crystal & symmetry & case & theory & result \\
\hline
rhombohedral Zr$_{4}$C$_{3}$H & No. 166 & - & ML-DFT (PBEsol) & resistivity ρ at 300 K 21 uOhm cm \\
Hf2CuAl & P4/mmm & (110) surface & ML-r2SCAN meta-GGA & electron work function 4.0 eV \\